Estimated by a model fitted to DFT

| Crystal | Theory | Ideal work of separation [J/m²] |
|---|---|---|
| tetragonal SrGa4(101)/hexagonal Ti(10-11) interface | ML-predicted r2SCAN+rVV10 | 3.2 |